- GaP/In0.375Ga0.625As0.5625P0.4375 heterojunction (substrate: GaAs(001)): ML-HSE06+SOC (remark: this method failed a lab check) valence band offset E_v(GaP) − E_v(In0.375Ga0.625As0.5625P0.4375) -0.18 eV